# Output of a DFT surrogate for possibly hypothetical materials (not calculations)

formula	symmetry	case	functional	remark	result
KP₄O₆I	P1, #1	-	ML-DFT-HSE06	-	estimated band gap Eg 4.33 eV
CuZn(110) on YF3(010) (β-YF3 structure)	-	-	ML-r2SCAN+rVV10 with HSE06 band edges	-	n-type barrier height 3.90 eV
Ca₄As₂O(001) on a HfTe₂(0001) substrate	-	-	ML-r2SCAN+rVV10	this method failed a lab check	ideal work of separation 0.51 J m⁻²
Ca₃LaSb₃	P2₁3, #198	T = 300 K	ML-r2SCAN+rVV10	-	isotopically pure lattice thermal conductivity 1.68 W m⁻¹ K⁻¹
AuGaSiTe₄	C2, #5	-	ML-DFT-r2SCAN	-	estimated band gap Eg 0.70 eV
Mg16Pd	Im-3m	-	ML-DFT-r2SCAN	-	estimated band gap Eg 0.00 eV
YGeP	Pnma	-	ML-DFT-r2SCAN	-	bulk resistivity at room temperature 43.0 uOhm cm
BaGeF₆(11-20)/Cs₂SnCl₆(111) heterojunction	-	-	ML-r2SCAN+rVV10 with HSE06 band edges	-	valence-band edge of BaGeF₆ above that of Cs₂SnCl₆ -2.46 eV
junction between In₀.₅Ga₀.₅As and In₀.₃₇₅Al₀.₂₅Ga₀.₃₇₅As (substrate: AlP₀.₆₈₇₅Sb₀.₃₁₂₅(001))	-	-	ML-HSE06 with spin–orbit coupling	this method failed a lab check	valence-band edge of In₀.₅Ga₀.₅As above that of In₀.₃₇₅Al₀.₂₅Ga₀.₃₇₅As 0.17 eV
Na₂₅Zr₁₂CN₂₃	P1, #1	point defect V_N⁰, nitrogen-rich environment	ML-DFT-r2SCAN	-	energy of formation 2.75 eV
Nb(110) on Nb2O5(110) (B-type pentoxide structure)	-	-	ML-r2SCAN+rVV10	this method failed a lab check	ideal work of separation 2.45 J m⁻²
single-layer α-In₂Se₃ (tetrahedral In down) in contact with Pd(111)	-	-	ML-r2SCAN+rVV10 with HSE06 band edges	this method failed a lab check	n-type barrier height 0.61 eV
NdMg₂(100) on a MgAl₂O₄(100) substrate	-	-	ML-r2SCAN+rVV10	this method failed a lab check	ideal work of separation 2.39 J m⁻²
strontium fluoride	Fm-3m, #225	-	ML-DFT-r2SCAN	-	r2SCAN-calculated ε_inf 2.16
Pd₄ZnP₁₀	R3m, #160	-	ML-DFT-HSE06	-	estimated band gap Eg 0.00 eV
single-layer ZrNCl in contact with Td-WTe₂	-	-	ML-r2SCAN+rVV10	-	Wad (unrelaxed) 0.22 J m⁻²
Hf8OP7	Fm-3m	-	ML-DFT-r2SCAN	-	heat of formation -1.46 eV atom⁻¹
SrBaSn	Pnma, #62	point defect Baᵢ	ML-r2SCAN with HSE06 band edges	further charges may be stable	charge-state transition level (+/0) referenced to the VBM 0.46 eV
ZrTa deposited on a-SiO₂	-	-	ML-DFT-r2SCAN	a learned potential made the glass	W_sep (unrelaxed) 2.93 J m⁻²
amorphous Hf86Si14 oxide	-	-	ML-r2SCAN+rVV10	a learned potential made the glass	volumetric mass density 8.50 g/cm3
NaCuPaS₃	Cmcm, #63	-	ML-GW (G₀W₀@r2SCAN)	-	estimated band gap Eg 1.48 eV
K₂HfSnTe₄	P2/m, #10	-	ML-r2SCAN+rVV10	-	heat of formation -0.95 eV atom⁻¹
ZrSi₂(010)/Sr₂Si(100) Schottky contact, fit 3	-	-	ML-r2SCAN+rVV10 with HSE06 band edges	this method failed a lab check	n-type barrier height 0.45 eV
IrSr₃(BO₃)₄	C2, #5	-	ML-r2SCAN+U	without LO-TO splitting	ω_max(Γ) 1376 1/cm